Estimates from a network trained on simulations for materials that may not exist (not simulated directly).

[ML-r²SCAN] Cu3 In1 O9 Pd1 Ru1 (space group P-4, no. 81), at a temperature of 300 K: lattice contribution to thermal conductivity in the isotopically pure limit = 6.6 W/(m K)
[ML-r²SCAN] Ga1 Mg2 N5 Ti2 (space group F-43m, no. 216): hole effective mass = 0.85 m₀
[ML-HSE] glassy Si-Sr-Mg-O-N (cation ratio Si:Sr:Mg = 83:9:8, N/(N+O) = 0.14) (remark: a learned potential made the glass): estimated bandgap with tail states = 4.76 eV
[ML-r²SCAN with hybrid band edges] a-Be0.8B0.2O1.1–4H-SiC interface (remark: a learned potential made the glass; this method failed a lab check): conduction band offset (Be0.8B0.2O1.1 minus 4H-SiC) = 2.31 eV
[ML-HSE06 with spin–orbit coupling] junction between In0.5625Ga0.4375As and Al0.75Ga0.25As0.4375Sb0.5625, pseudomorphic on InP(001) (remark: this method failed a lab check): conduction band offset of Al0.75Ga0.25As0.4375Sb0.5625 with respect to In0.5625Ga0.4375As = 1.02 eV
[ML-r²SCAN] ZrNiGa2 (space group P4/mmm): formation energy from the elements = -0.56 eV per atom
[ML-r²SCAN+rVV10 with HSE06 band edges] P4/mbm Mo3B2(100) on Fm-3m CdF2(111), fit 2 (remark: this method failed a lab check): electron Schottky barrier = 0.27 eV
[ML-r²SCAN with HSE06 band edges] TiCu contact to Ge (111) (remark: this method failed a lab check): electron Schottky barrier = 0.46 eV
[ML-r²SCAN+rVV10] CsTlHgBr4 (space group P21/m): formation energy from the elements = -1.10 eV per atom
[ML-HSE] Mg3 S1 Se7 Zn5 (space group P3m1, no. 156), (11-20) surface plane, from the bulk band edges: VBM depth below vacuum = 6.40 eV
[ML-RPBE] Sb8 Sm1 V6 (space group R-3, no. 148), (11-23) surface plane: C adsorption energy (RPBE) = 2.51 eV
[ML-r²SCAN+rVV10] glassy silicon boron strontium oxide (B/(Si+B+Sr) = 0.13, Sr/(Si+B+Sr) = 0.05) (remark: a learned potential made the glass): Young's modulus (Y) = 58 GPa
[ML-r²SCAN+rVV10 with HSE06 band edges] rhombohedral RbTbSe2 (10-14) on a cubic Ge (100) substrate, lattice match 3 (remark: 4f levels left out): valence band offset of RbTbSe2 with respect to Ge = -1.72 eV
[ML-r²SCAN] Zr2CrPSe2 (space group P-6), (21-30) surface: E_vac − EF = 3.98 eV
[ML-r²SCAN+rVV10] tetragonal BiOBr (001)/monoclinic Ga2O3 (100) stack (remark: this method failed a lab check): W_sep = 0.30 J m⁻²
[ML-r²SCAN] Ca3 In2 O16 P4 (space group P21, no. 4), (001) surface plane, from the bulk band edges: VBM depth below vacuum = 7.72 eV
[ML-r²SCAN+rVV10] Mo (110)/Al-terminated LiAlO2 (101) (remark: this method failed a lab check): W_sep = 2.06 J m⁻²
[ML-r²SCAN+rVV10] Bi3 Pt4 (space group Cmcm, no. 63), (001) surface plane: E_surf = 0.84 J m⁻²
[ML-HSE] Ga1 Ge1 Mo1 O6 (space group P42nm, no. 102), (110) surface plane, from the bulk band edges: VBM depth below vacuum = 7.79 eV
[ML-r²SCAN and r²SCAN+rVV10] Ag1 B1 La3 Se8 Tl3 (space group P3121, no. 152): static dielectric constant ε0 = 20.8
[ML-r²SCAN with HSE06 band edges] O3 Ra2 Zn1 (space group C2/c, no. 15), substitutional phosphorus impurity at the oxygen site (P_O), optimal growth conditions for forming the defect (remark: further charges may be stable): defect formation energy E^f for a mid-gap Fermi level = 3.52 eV
[ML-r²SCAN with HSE06 band edges] O6 Sc2 W1 (space group P42/mnm, no. 136), hydrogen in an interstitial position (H_i), optimal growth conditions for forming the defect (remark: further charges may be stable): defect formation energy E^f for a mid-gap Fermi level = -0.11 eV
[ML-r²SCAN] Ag2 Mo3 N1 (space group P4132, no. 213): intrinsic resistivity at 300 K = 94 μΩ cm
[ML-r²SCAN+rVV10] Pm-3m LuPd(110) on Im-3m W(100) (remark: this method failed a lab check): W_sep = 3.55 J m⁻²